Machine-learning estimates, not calculations

| Crystal | Space group | System | Functional | Result |
|---|---|---|---|---|
| monoclinic ZrO2 | - | In on the Zr sublattice and substitutional Sr on the Zr site on neighbouring sites | ML-predicted HSE06 | defect-pair binding energy for In_Zr(-1) + Sr_Zr(-2) → In_Zr–Sr_Zr(-3) -0.23 eV |
| zinc-blende ZnSe | F-43m | single Se vacancy as a nearest neighbour of the Be-on-Zn substitution | estimated HSE06 | stabilization energy of the pair in Be_Zn(0) + v_Se(+2) → Be_Zn–v_Se(+2) 0.2 eV |